Compound & Symmetry & Theory & Remark & Result \\
\hline
Ti8Si8C7N7 & Fm-3m & ML-DFT (r2SCAN) & - & compression modulus 264 GPa \\
amorphous Hf–Lu–Ti–O–N (29.6 at.% Hf, 3.6 at.% Lu, 2.9 at.% Ti, 51.1 at.% O and 12.8 at.% N) & - & ML-r2SCAN+rVV10 & a learned potential made the glass & tensile modulus 152 GPa \\
amorphous Ti0.7Hf0.3O1.71N0.19 on 4H-SiC & - & ML-r2SCAN with hybrid band edges & a learned potential made the glass; this method failed a lab check & conduction band offset (barrier for electrons) -0.44 eV \\
AlTaBr8 & Cmcm & ML-r2SCAN+rVV10 & - & m$_e$* 4.7 mₑ \\